BeSr on an a-ZrO2 substrate
functional: ML-r2SCAN
remark: a learned potential made the glass
unrelaxed work of separation: 3.02 J/m²

amorphous Ge15As71Te14
functional: ML-r2SCAN+rVV10
remark: a learned potential made the glass
Young's modulus: 29.7 GPa

Sr3Cu2Rh2 [#121]
functional: ML-r2SCAN
shear modulus: 20.8 GPa

MoRe3 [#221]
functional: ML-r2SCAN
shear modulus: 145 GPa